Estimates for ideal, clean interfaces

| formula | theory | remark | result |
|---|---|---|---|
| W (110) on Sc-terminated ScB2 (0001) | ML-r2SCAN+rVV10 | this method has passed no lab check, and failed one on pairs that react | separation work 4.01 J m-2 |
| film of Ir2P (110) on KHoS2 (10-14) | ML-r2SCAN+rVV10 | this method failed a lab check: work of separation | ideal work of separation (W_sep) 1.4 J m-2 |
| film of Al2TiO5 (010) on Sr4As2O (001) | ML-r2SCAN+rVV10 | - | ideal work of separation (W_sep) 0.63 J m-2 |
| R-3m Sr2NI(0001) on Pnma BaCu2S2(101) | ML-r2SCAN+rVV10 | - | ideal work of separation (W_sep) 0.94 J m-2 |
| Fd-3m LuIr2(111) on Pm-3m PrCd(100) | ML-r2SCAN+rVV10 | - | ideal work of separation (W_sep) 3.8 J m-2 |
| film of Mo3Si (111) on HfTe2 (0001) | ML-r2SCAN+rVV10 | - | ideal work of separation (W_sep) 1.66 J m-2 |
| film of Hf5Ge3 (10-11) on VNi3 (101) | ML-r2SCAN+rVV10 | - | ideal work of separation (W_sep) 4.74 J m-2 |
| film of SrTiO3 (100) on Ca3Ti2O7 (100) | ML-r2SCAN+rVV10 | - | ideal work of separation (W_sep) 2.93 J m-2 |
| film of Ge (100) on HgF2 (110) | ML-r2SCAN+rVV10 | - | ideal work of separation (W_sep) 1.93 J m-2 |
| F-43m ZnTe(110) on F-43m LiAlGe(110) | ML-r2SCAN+rVV10 | - | ideal work of separation (W_sep) 1.34 J m-2 |
| P63/mcm Sc5Ge3(0001) on Im-3m Ta(111) | ML-r2SCAN+rVV10 | - | ideal work of separation (W_sep) 3.85 J m-2 |
| film of Ti5Te4 (100) on Mo5Si3 (101) | ML-r2SCAN+rVV10 | - | ideal work of separation (W_sep) 1.63 J m-2 |
| Fm-3m Cs2GeF6(111) on P63/mmc MoTe2(0001) | ML-r2SCAN+rVV10 | - | ideal work of separation (W_sep) 0.2 J m-2 |
| film of Pd4S (110) on Zr3GeO8 (101) | ML-r2SCAN+rVV10 | this method failed a lab check: work of separation | ideal work of separation (W_sep) 1.6 J m-2 |
| film of FeAl6 (111) on FeNi3 (100) | ML-r2SCAN+rVV10 | - | ideal work of separation (W_sep) 4.44 J m-2 |
| film of RuAl (110) on IrAs3 (100) | ML-r2SCAN+rVV10 | this method failed a lab check: work of separation | ideal work of separation (W_sep) 2.43 J m-2 |
| film of Pt2B (0001) on Ag2F (01-11) | ML-r2SCAN+rVV10 | - | ideal work of separation (W_sep) 2.18 J m-2 |
| Pm-3m HoMg(100) on F-43m AlAs(110) | ML-r2SCAN+rVV10 | this method failed a lab check: work of separation | ideal work of separation (W_sep) 2.18 J m-2 |
| film of hexagonal CdSe (10-10) on Cs2TeCl6 (111) | ML-r2SCAN+rVV10 | - | ideal work of separation (W_sep) 0.21 J m-2 |
| C2/c BiO2(100) on Pnma LaGaO3(100) | ML-r2SCAN+rVV10 | - | ideal work of separation (W_sep) 0.85 J m-2 |
| Au (111) on LiGaO2 (010) | ML-r2SCAN+rVV10 | this method failed a lab check: a work of adhesion's change between two substrates | separation work 0.85 J m-2 |
| film of MgPd (111) on ZnSe (111)A | ML-r2SCAN+rVV10 | this method failed a lab check: work of separation | ideal work of separation (W_sep) 1.33 J m-2 |
| P4/mmm MnPt(110) on Pm-3m FeCo(110) | ML-r2SCAN+rVV10 | - | ideal work of separation (W_sep) 4.06 J m-2 |
| film of GeSe (100) on KSnAs (10-10) | ML-r2SCAN+rVV10 | - | ideal work of separation (W_sep) 0.46 J m-2 |
| film of ZrRh3 (110) on Nb (110) | ML-r2SCAN+rVV10 | - | ideal work of separation (W_sep) 5.07 J m-2 |
| film of NdCd (100) on CaHCl (001) | ML-r2SCAN+rVV10 | this method failed a lab check: work of separation | ideal work of separation (W_sep) 0.87 J m-2 |
| R-3m SrNiF6(11-20) on F-43m ScPdSb(100) | ML-r2SCAN+rVV10 | - | ideal work of separation (W_sep) 2.53 J m-2 |
| Pm-3m TbZn(100) on P-31m CdAs2O6(10-10) | ML-r2SCAN+rVV10 | this method failed a lab check: work of separation | ideal work of separation (W_sep) 5.45 J m-2 |
| film of Hf5Te4 (110) on Mo2B (101) | ML-r2SCAN+rVV10 | - | ideal work of separation (W_sep) 2.71 J m-2 |
| film of Lu (0001) on Ho (10-11) | ML-r2SCAN+rVV10 | - | ideal work of separation (W_sep) 2.42 J m-2 |
| film of VB2 (10-11) on Sr2ZnN2 (001) | ML-r2SCAN+rVV10 | this method failed a lab check: work of separation | ideal work of separation (W_sep) 1.11 J m-2 |
| V (110) on VB (111) | ML-r2SCAN+rVV10 | this method has passed no lab check, and failed one on pairs that react | separation work 5.4 J m-2 |